Properties predicted by machine learning for real and hypothetical materials

| crystal | space group | system | theory | remark | result |
|---|---|---|---|---|---|
| orthorhombic AgVO₃·H₂O | Pnma, #62 | nitrogen incorporated on the oxygen sublattice | ML-HSE06 | further charges may be stable | transition level above valence band (0/-1) 1.3 eV |
| cubic Al1 Mn2 Te4 | Fd-3m, #227 | - | ML-r2SCAN | - | formation energy -0.5 eV/atom |